Rough figures, taken from calculations and perturbed at random

wurtzite AlN [P63mc], Mg on Al's site next to a vacancy of N; approximate DFT-HSE06; binding energy (positive if they attract) (Mg_Al(-1) + v_N(+2) → Mg_Al–v_N(+1)) 1.93 eV
wurtzite GaN [P63mc], As on N's site next to interstitial F; approximate DFT-HSE06 (remark: the host may rearrange around As_N–F_i(+1); As_N–F_i can rearrange into a lower defect); transition level above valence band (+1/-1) 1.72 eV
α-Al2O3 [R-3c], Y on Al's site next to a vacancy of Al; approximate DFT-HSE06 (remark: Y_Al–v_Al can rearrange into a lower defect; v_Al can rearrange into a lower defect); binding energy (positive if they attract) (Fermi level at the conduction band's bottom) 0.53 eV
beta-Ga2O3, V_{Ga}–In_{Ga} center; approximate DFT-HSE06 (remark: In_Ga–v_Ga can rearrange into a lower defect; v_Ga can rearrange into a lower defect); binding energy (positive if they attract) (between neutral defects) 0.02 eV
cubic Sc2O3 [Ia-3], N on O's site next to Si on Sc's site; approximate DFT-HSE06; binding energy (positive if they attract) (between neutral defects) 3.92 eV
diamond cubic Si [Fd-3m, No. 227], O_{i}–O_{i} center; approximate DFT-HSE06; binding energy (positive if they attract) (between neutral defects) 0.52 eV
monoclinic HfO2 [P21/c, No. 14], F_{O}–Ca_{Hf} center; approximate DFT-HSE06 (remark: the host may rearrange around Ca_Hf–F_O(+1); the host may rearrange around Ca_Hf(0)); binding energy (positive if they attract) (Fermi level at the host's own trapped hole's level) 0.65 eV
diamond-cubic Ge, V_{Ge}–C_{Ge} center; approximate DFT-HSE06; transition level above valence band (-2/-3) 0.65 eV
β-Si3N4, V_{N}–Si_{N} center; approximate DFT-HSE06; binding energy (positive if they attract) (Fermi level at the valence band's top) -1.13 eV
rhombohedral YOF, P interstitial migration, q=-1; approximate DFT-r2SCAN; migration barrier (in all three dimensions) 0.6 eV
tungstenite (WS2) [P63/mmc, No. 194], V_{W}–N_{S} center; approximate DFT-HSE06 (remark: N_S–v_W(-3) may not be converged); transition level above valence band (-2/-3) 2 eV
low quartz (SiO2), O_{i} center; approximate DFT-HSE06; transition level below conduction band (-1/-2) 3.28 eV